Estimated by a model fitted to DFT

| Formula | Method | Remark | Work of separation W_sep [J/m^2] |
|---|---|---|---|
| P6/mmm ScB2(11-20) on Ibam Na3AgO2(001) | surrogate r2SCAN+rVV10 | this method failed a lab check: work of separation | 1.69 |